Learned estimates of DFT results for possibly hypothetical materials (not first-principles results):

Ta2AsO6 (space group P42/mnm) / ML-r2SCAN meta-GGA / cohesive energy 6.41 eV per atom